These calculated values have been blurred a little, so none is exact

1. diamond cubic silicon, substitutional As adjacent to substitutional C: approximate DFT-HSE06 binding energy (positive means attraction) for neutral defects -0.18 eV
2. zinc-blende indium phosphide (space group F-43m), Mg replacing In adjacent to Mg replacing In: approximate DFT-HSE06 (remark: the host may rearrange around Mg_In–Mg_In(0)) (-2/0) defect level above the top of the valence band -0.31 eV
3. rutile germanium dioxide (space group P4₂/mnm), Ti interstitial migration, +4 charge state: approximate DFT-HSE06 (remark: In r2SCAN a form with the displaced host atom further from the guest, or the host further rearranged, lies up to 0.3 eV below the lowest compact form) energy barrier for migration along [0 0 1] 1.31 eV
4. zincite (zinc oxide), S replacing O adjacent to a vacancy on the Zn sublattice: approximate DFT-HSE06 (remark: S_O–v_Zn can rearrange into a lower defect) (-2/0) defect level above the top of the valence band 0.99 eV
5. monoclinic zirconia (space group P2₁/c), Ca interstitial migration, +2 charge state: approximate DFT-HSE06 barrier to migration along the (-1 0 2) plane 2.29 eV
6. wurtzite GaN (space group P63mc), Mn on Ga's site next to Zn on Ga's site: approximate DFT-HSE06 binding energy (positive means attraction) for EF at the CBM -0.2 eV
7. hexagonal lanthanum oxide, vacancy on the La sublattice adjacent to a vacancy on the O sublattice: approximate DFT-HSE06 (remark: v_La–v_O(-5) may not be converged) (-5/-3) defect level above the top of the valence band 4.73 eV
8. monoclinic IGZO (space group P2/m), Al replacing Ga adjacent to Li replacing Zn, chemically ordered alloy: approximate DFT-HSE06 binding energy (positive means attraction) for (Al_Ga-Li_Zn)[-1] formed from Al_Ga[0] + Li_Zn[-1] 0.11 eV
9. WSe2 (space group P63/mmc), Ar migration by the interstitial mechanism, bulk 2H, charge 0: approximate DFT-r2SCAN (remark: r2SCAN's barrier changed by -0.32 eV from the smaller supercell to the larger, so it may not be converged in the cell's size) barrier to migration along the (0 0 1) plane 0.88 eV
10. cubic carbon (space group Fd-3m), substitutional Be adjacent to substitutional Ge: approximate DFT-HSE06 (remark: at or just beyond a band edge in HSE06) (0/+1) defect level above the top of the valence band 0.07 eV
11. Si3N4 (space group P63/m), Zn migration by the interstitial mechanism, β-phase, charge +2: approximate DFT-r2SCAN (remark: The lowest form's or the saddle's largest moves, in the smaller cell and then in HSE06, add up to over 0.8 Å, so HSE06's value is less sure) energy barrier for migration along [0 0 1] 0.19 eV
12. monoclinic hafnium oxide (space group P2₁/c), Ba replacing Hf adjacent to Y replacing Hf: approximate DFT-HSE06 (remark: the host may rearrange around Ba_Hf–Y_Hf(+2); Ba_Hf–Y_Hf(0) has rearranged away from the named sites; the host may rearrange around Ba_Hf–Y_Hf(0)) (0/+2) defect level above the top of the valence band 0.67 eV
13. bixbyite scandium oxide (space group Ia-3), V_Sc-mediated Ge_Sc diffusion, -2 charge state: approximate DFT-r2SCAN barrier to long-range migration in three dimensions 2.85 eV
14. cubic Y2O3 (space group Ia-3), Ge on Y's site next to Ge on Y's site: approximate DFT-HSE06 binding energy (positive means attraction) for (Ge_Y-Ge_Y)[-2] formed from Ge_Y[-1] + Ge_Y[-1] 0.05 eV
15. 4H-SiC (space group P63mc), Sc on Si's site next to interstitial O: approximate DFT-HSE06 (remark: at or just beyond a band edge in HSE06) (+1/+2) defect level above the top of the valence band -0.15 eV
16. zinc-blende ZnSe (space group F-43m), P interstitial migration, -1 charge state: approximate DFT-r2SCAN barrier to long-range migration in three dimensions 0.39 eV
17. cubic indium oxide, vacancy on the In sublattice adjacent to a vacancy on the O sublattice: approximate DFT-HSE06 (remark: the host may rearrange around v_In–v_O(+3); the host may rearrange around v_In–v_O(+2)) (+2/+3) defect level above the top of the valence band 0.61 eV
18. diamond-cubic germanium (space group Fd-3m), V_Ge-mediated N_Ge diffusion, -1 charge state: approximate DFT-r2SCAN (remark: At the lowest form or the saddle a carrier is only weakly bound, and spreads over much of the supercell) barrier to long-range migration in three dimensions 2.4 eV
19. wurtzite AlN (space group P63mc), Li on Al's site next to Mg on Al's site: approximate DFT-HSE06 binding energy (positive means attraction) for neutral defects 0.48 eV
20. 2H-MoS2 (space group P63/mmc), C on S's site next to Se on S's site: approximate DFT-HSE06 (remark: C_S–Se_S(-2) has its parts in two layers) binding energy (positive means attraction) for (C_S-Se_S)[-2] formed from C_S[-2] + Se_S[0] 0.04 eV
21. sinoite (disilicon dinitride oxide), F replacing O adjacent to a vacancy on the O sublattice: approximate DFT-HSE06 (-1/+1) defect level below the bottom of the conduction band 2.19 eV
22. orthorhombic nickel monosilicide (space group Pnma), B interstitial migration: approximate DFT-r2SCAN energy barrier for migration along [1 0 0] 0.89 eV
23. zinc-blende aluminum arsenide, Be replacing Al adjacent to C replacing As: approximate DFT-HSE06 (remark: Be_Al–C_As(0) may not be converged) binding energy (positive means attraction) for neutral defects -0.37 eV
24. zinc-blende gallium phosphide, Mg replacing Ga adjacent to O replacing P: approximate DFT-HSE06 binding energy (positive means attraction) for (Mg_Ga-O_P)[0] formed from Mg_Ga[-1] + O_P[+1] 1.2 eV